Compound	Space group	Case	Method	Remark	Result
KNbO3/AgTaO3 heterostructure (substrate: LSAT(001))	-	-	an ML model of a dielectric-dependent hybrid with spin–orbit coupling	this method failed a lab check	VBM of KNbO3 relative to AgTaO3 -0.72 eV
LaYAu2O2Te2	P4mm	-	ML-hybrid DFT (HSE06)	-	electronic contribution to the dielectric constant 8.6
CaZnSnO4	Imma	-	ML-DFT (r2SCAN)	-	electron band mass 0.32 m₀
Ba2PF	P21/c	-	ML-HSE06+D3	-	formation energy -2.26 eV per atom
ZnBeSe2	I-42d	-	ML-DFT (r2SCAN)	-	r2SCAN-BTE orientationally averaged lattice thermal conductivity at room temperature in the isotopically pure limit 19.3 W/(m·K)
CuPt2S4	P2/m	F_S defect	ML-hybrid DFT (HSE06)	further charges may be stable	E(1+/0) - E_VBM 0.78 eV
RuSi(110)/AlN(11-20)	-	-	ML-r2SCAN+rVV10 with HSE06 band edges	-	VBM of RuSi relative to AlN 2.92 eV
Mg2ScMn2Sb3O13	Cmcm	Sc diffusion via vacancies, ion charge: 3, path: the easiest	ML-HSE06 on a learned potential's paths	-	Em 2.30 eV
YZrSbO6	P-31c	Y interstitial migration, ion charge: 2, path: the easiest	ML-HSE06 on a learned potential's paths	-	Em 2.48 eV
Nb12Cu4As11Se11	Pm	-	ML-r2SCAN+rVV10	-	modulus of rigidity (G) 51 GPa
Cs2Hg3I8·H2O	Cm	-	ML-DFT (r2SCAN)	-	electronic part of the relative permittivity at the r²SCAN level 4.19
Al2O3-Sc2O3-SiO2-HfO2 glass (molar ratio 34.1:20.9:23.3:21.7)	-	-	ML-DFT (r2SCAN)	a learned potential made the glass	static relative permittivity 11.7